Estimated by a model fitted to DFT

Q: What does ML-predicted HSE06 give for the B_In-V_Ga pair in crystalline InGaZnO4, with Ga and Zn ordered in rows?
A: The binding energy in the neutral charge state is 0.5 eV.

Q: What does ML-HSE06 give for the first-neighbour pair formed by Ge occupying one In site and substitutional Ge on the In site in bixbyite In2O3?
A: The binding energy of the +2 complex is -0.3 eV.

Task: estimate the estimated HSE06 result for substitutional Hf on the Ge sublattice paired with S in place of one O atom in alpha-quartz GeO2 [P3121].
Answer: binding energy in the neutral charge state -0.24 eV

Task: estimate the ML-estimated HSE06 result for an interstitial Be atom adjacent to the Be interstitial in wurtzite GaN.
Answer: binding energy (positive if they attract) (Be_i(+2) + Be_i(+2) + 3 e⁻ → Be_i–Be_i(+1)) -0.05 eV

Q: What does surrogate HSE06 give for substitutional bismuth on the germanium sublattice paired with interstitial oxygen in SiGe, ordered as zinc blende (the real alloy is random)?
A: The binding energy of the neutral pair is 0.03 eV.

Task: estimate the estimated HSE06 result for a nearest-neighbor pair of a Mn_i interstitial and Cu on the Al site in α-Al2O3.
Answer: binding energy (positive if they attract) (Cu_Al(0) + Mn_i(+3) → Cu_Al–Mn_i(+3)) 1.93 eV

Task: estimate the ML-estimated HSE06 result for a complex of Si on the In sublattice and a single F atom replacing P at nearest-neighbour separation in zinc-blende InP.
Answer: binding energy of the pair in charge state 0 0.84 eV

Task: estimate the ML-predicted HSE06 result for the nearest-neighbour pair of B occupying one Hf site and F substituting for O in polar orthorhombic HfO2.
Answer: binding energy associated with B_Hf(-3) + F_O(+1) → B_Hf–F_O(-2) 1.33 eV

Task: estimate the surrogate HSE06 result for interstitial Co next to interstitial H in silicon.
Answer: reaction energy gain for Co_i(+1) + H_i(+1) → Co_i–H_i(+2) -0.2 eV

Task: estimate the estimated HSE06 result for the nearest-neighbour configuration of one Si atom in place of a host Zr atom and Ca at a site normally held by Zr in Hf0.5Zr0.5O2 in hafnia's polar orthorhombic form, with Hf and Zr in alternate (001) planes.
Answer: Fermi-level-dependent binding energy at the conduction band's bottom -0.22 eV

Q: What does ML-predicted HSE06 give for an extra Be atom between lattice sites in the first coordination shell of a single Ga interstitial in β-Ga2O3 [C2/m]?
A: The pair binding energy (Be_i(+2) + Ga_i(+1) → Be_i–Ga_i(+3)) is -0.08 eV.

Task: estimate the ML-estimated HSE06 result for As on O's site next to Ge on Zr's site in monoclinic ZrO2 [P21/c].
Answer: pair binding energy (As_O(+3) + Ge_Zr(0) → As_O–Ge_Zr(+3)) 2.2 eV